* tetragonal potassium magnesium tin telluride K$_{2}$MgSnTe$_{4}$ (I$\bar{4}$2m): ML-r²SCAN+D4 B$_{0}$ 20.1 GPa